Crystal  Symmetry  Functional  RMS Fermi velocity [×10⁵ m/s]
Rh<sub>6</sub>Al<sub>4</sub>TaN<sub>4</sub>  P4<sub>2</sub>/mmc  ML-r2SCAN  4.23
Fe<sub>4</sub>W<sub>3</sub>  I4/mmm  ML-r2SCAN  3.84
Ag<sub>2</sub>SrGe  Pnma  ML-r2SCAN  4.06
Mn<sub>2</sub>NbTe<sub>4</sub>  C2/m  ML-r2SCAN  2.87
BiAg<sub>2</sub>TeS  P6<sub>3</sub>/mmc  ML-r2SCAN+rVV10  5.91
FeZr<sub>2</sub>YAs<sub>3</sub>Se<sub>2</sub>  P3m1  ML-r2SCAN  2.92
CaAg4Al8  I4/mmm  ML-r2SCAN  8.1
Cr<sub>2</sub>ZnGdO<sub>7</sub>  R-3c  ML-r2SCAN+U  1.19
Ni<sub>5</sub>Cu<sub>5</sub>V<sub>6</sub>Ta<sub>4</sub>  Ibam  ML-r2SCAN  1.90
V<sub>4</sub>TaTi  F-43m  ML-r2SCAN  1.88
SrMgAu4In2  R-3m  ML-r2SCAN  9.4
NiRu4Ge5  P4/mmm  ML-r2SCAN  6.55